All results below come from a machine-learned surrogate that estimates what the named method would give; none is a calculation or measurement. Some random noise has been added.

Method: ML-estimated r2SCAN; property: dopant segregation energy (positive if the dopant prefers the semiconductor interior to every interface site); structure: an interstitial O atom placed at the Ni2In (relaxed from COD 7063465)-on-Ge(110) interface (remark: an idealized interface); value: -2.13 eV.
Q: What is the ML-estimated r2SCAN segregation energy for Ga on a host lattice site where GdSi2 meets Si(110) (remark: an idealized interface)? A: -1.3 eV.
System: an interface between ScNiSi and Si(001) containing B occupying one Si site (remark: an idealized interface); functional: ML-estimated r2SCAN; segregation energy (energy change on moving the dopant from inside the semiconductor to its most stable interface site): -0.8 eV.
Based on ML-estimated r2SCAN, the segregation energy (negative when the best interface site is more stable than a site inside the semiconductor) for a substitutional Sb atom at the junction of HfRh and Si(111) (remark: an idealized interface) is estimated at -1.4 eV.
Turning to an interface between TiGa3 and Si(001) containing a single Ga atom replacing Si (remark: an idealized interface), the ML-estimated r2SCAN best-site segregation energy (interface minus semiconductor interior) amounts to about -0.8 eV.
Note on V3Sn (relaxed from COD 1540204) on Si(111) with O at an interstitial site at the interface (remark: an idealized interface): interfacial dopant segregation energy with ML-estimated r2SCAN is -0.24 eV.
Checked the ML-estimated r2SCAN segregation energy (final minus initial energy as the dopant leaves the semiconductor interior for the best interface site) for interstitial B at the plane of contact between Ni3Sn4 and Si(001) (remark: an idealized interface) and got -2.6 eV.
With the ML-estimated r2SCAN functional, the segregation energy (energy change on moving the dopant from inside the semiconductor to its most stable interface site) for Yb (fcc) on Si(001) with the In-on-Si substitution at the interface (remark: an idealized interface) works out to about -1.5 eV.
This section concerns P occupying one Si site sitting between the amorphous Sc0.6La0.4O1.5 film and the Si(001) surface (remark: an idealized interface; a learned potential made the glass), whose segregation energy in ML-estimated r2SCAN is -0.4 eV.
This section concerns the Rh2Sb (relaxed from COD 7222905)/Si(110) heterointerface hosting an extra Mn atom between lattice sites (remark: an idealized interface), whose best-site segregation energy (interface minus semiconductor interior) in ML-estimated r2SCAN is -2.20 eV.
The value we adopt for the ML-estimated r2SCAN interface segregation energy of an extra vanadium atom between lattice sites at the junction of TiSi and SiGe(110) (remark: an idealized interface) is -2.64 eV.
The ML-estimated r2SCAN value of the interfacial segregation energy for the S_Si substitutional defect at the Zr5Ge3 (Mn5Si3 type)/Si(110) interface (remark: an idealized interface) is -3.4 eV.
In this work, the bulk-to-interface segregation energy for a single Ta interstitial at the interface that Ge(001) forms with CoSi (FeSi type) (remark: an idealized interface) at the ML-estimated r2SCAN level is -3.7 eV.
ML-estimated r2SCAN predicts the bulk-to-interface segregation energy for a single N atom replacing Si at the junction of Ir2Si (Co2Si type) and SiGe(110) (remark: an idealized interface) to be 0.17 eV.
